Every entry in this file is a machine-learned estimate of what the listed functional would return, not a calculated or measured result. Some random noise has been added.

The ML-estimated HSE06 number for the pairwise binding energy of the F_i defect immediately neighbouring one Br atom in place of a host O atom in rutile TiO2 (remark: all defects neutral) is 2.48 eV.
In the case of the 1NN complex of B at a site normally held by Ga with Y substituting for Ga in Ga2O3 (C2/m), the pair binding energy (energy of the isolated neutral defects minus that of the neutral pair) from ML-estimated HSE06 is 0.8 eV.
The ML-estimated HSE06 functional places the binding energy (separated minus paired, all defects neutral) for the nearest-neighbour pair of the P_N substitutional defect and the S_i defect in bulk hexagonal BN at about 2.39 eV.
If you need the pair dissociation energy (energy needed to split the neutral pair into isolated neutral defects) for a single Br atom replacing C with the Co_Si substitutional defect as its nearest neighbour in SiC (F-43m), ML-estimated HSE06 gives 3.5 eV.
What does ML-estimated HSE06 give for the defect-defect binding energy of Al2O3 (R-3c) containing interstitial Cr and substitutional Ge on the Al site as nearest neighbours (remark: all defects neutral)? 1.1 eV.
What does ML-estimated HSE06 give for the pair binding energy (energy of the isolated neutral defects minus that of the neutral pair) of one Be atom in place of a host B atom next to the Mg-on-B substitution in BN (F-43m)? about 0.8 eV.
Property: pair stabilization energy (energy saved by combining two neutral defects into a neutral complex); system: the nearest-neighbour configuration of a single As atom replacing Cd and F substituting for Te in CdTe; ML-estimated HSE06 value: 0.7 eV.
When In on the Al sublattice immediately neighbouring interstitial Nb in Al2O3 (C2/m) is treated with ML-estimated HSE06, the binding energy (neutral pair relative to its separate neutral parts, positive if bound) is 1.45 eV.
For reference, the ML-estimated HSE06 binding energy for Ag occupying one Hf site and an empty O lattice site side by side in HfZrO4 (Pc) (remark: all defects neutral) is 6.69 eV.
